According to ML-r2SCAN with hybrid band edges, amorphous Pr0.7In0.3O1.5 on GaN (remark: a learned potential made the glass; this method failed a lab check; 4f levels left out) has a conduction band offset (CBO, Pr0.7In0.3O1.5 relative to GaN) of 0.28 eV.